Estimates, from a fitted model

Columns: ML-estimated melting point [K]; ML-estimated total thermal conductivity [W/(cm K)]; ML-estimated volume per atom [Å³ per atom]; ML-estimated formation enthalpy [eV/atom]
Sr3SbAs | 1660, 0.012, 34.5, -1.20
cubic AgSbO₂ (Fm-3m, cubic) | 956, 0.013, 16.00, -0.99
Ce₀.₄₇Y₀.₅₃ | 1161, 0.10, 33.7, -0.05
ScSbO₄ | 2121, 0.28, 11.54, -2.65
Nb₁.₄Ru₀.₆ | 2147, 0.30, 16.45, -0.23
Pd₅W₂ | 1819, 0.35, 14.62, -0.07
Mg₁₁Ga₁₀ | 667, 0.31, 19.34, -0.17
Fe₂S | 1279, 0.032, 12.85, -0.32